Estimates, from a fitted model

# ML-estimated band gap [electronvolts]; ML-estimated ε_0
RbNaP1.94Sb0.06H2O7: 6.01 5.6
Pb0.86Sr0.14S: 1.12 100
Zn0.99Ga0.05As0.01Se0.95: 2.45 9.5
AuBrO: 1.30 8.5
K2Lu2RuCl12: 2.12 6.0
RuV3O9: 1.33 11.9
Ni(OH)Cl: 3.49 6.3
Bi3.3La0.7Ti3O12: 3.58 162
Be0.2In0.8P: 1.68 12.2
Tl1.8K0.2Hg2PdCl8: 2.46 11.9
KY2Er6Cr5S20: 1.29 15.3
Ca6Pr3Fe3O14: 2.00 21.5
Rb3FeSnBr2F6: 2.50 7.6
MnF0.15C0.85O3: 3.03 9.1
O15P4Sr2Y2: 7.51 8.6
BaSr2As1.9P0.1: 1.50 16.2
CsSn0.76W1.24O6: 3.73 14.3
Na5P(S2Cl)2: 3.62 8.1
GaN0.8Sb0.2: 1.09 12.5